Throughout this document, values are a machine-learned model's estimates of what the named functional would produce, not calculations or measurements. Some random noise has been added.

For Au(001) on V-terminated VB₂(0001) with 4.3 N atoms per square nanometre between them (remark: not checked against measurements), the impurity-modified work of separation expected from surrogate r2SCAN is 2.0 J m⁻².
For a complex of a Ca-on-Si substitution and a Ni-on-Si substitution (CaSi–NiSi) in zinc-blende Si0.5Ge0.5 (an ordered alloy), the surrogate HSE06 binding energy (positive if they attract) (between neutral defects) is about 0.8 eV.
The interfacial dopant segregation energy that surrogate r2SCAN assigns to an interface between LaIr₂ and Si(110) containing B substituting for Si (remark: an idealized interface) is -0.6 eV.
Note that the surrogate r2SCAN interfacial dopant segregation energy for Sn on a host lattice site at the interface between ScIn₃ and Si(100) (remark: an idealized interface) is -0.47 eV.
